Surrogate-model predictions

ML-estimated r2SCAN+rVV10 run on orthorhombic OsP₂(010) with a hexagonal Pt₂B(0001) overlayer (remark: this method failed a lab check: work of separation) finished: work of separation (WoS) = 3.45 J m⁻²